ML estimates for known or invented materials (not calculations)

Within ML-r2SCAN, ThMnCo$_4$ (space group P$\bar{6}$m2) is found to have a predicted energy band gap of 0.00 eV.
Within ML-r2SCAN, Y3Si2B (space group I-43m) is found to have a predicted energy band gap of 0.00 eV.
AlNb2Te4 (space group P21/c) was studied in ML-r2SCAN+rVV10, where its predicted energy band gap equals 0.00 eV.
Within ML-r2SCAN+rVV10, Rb2Mg4CN6 (space group C2) is found to have a predicted energy band gap of 2.01 eV.
Within ML-r2SCAN, Ta$_{19}$Cr$_2$Rh$_3$W$_3$ (space group C2/m) is found to have a predicted energy band gap of 0.00 eV.
Within ML-r2SCAN, LiY$_2$Ge$_2$Pd$_4$Ru$_9$ (space group I4$_1$md) is found to have a predicted energy band gap of 0.00 eV.
Within ML-r2SCAN, Sc$_2$TeS (space group P$\bar{6}$m2) is found to have a predicted energy band gap of 0.00 eV.
C$_{12}$H$_{20}$CoN$_2$O$_{12}$ (space group P$\bar{1}$) was studied in ML-r2SCAN+U, where its predicted energy band gap equals 2.65 eV.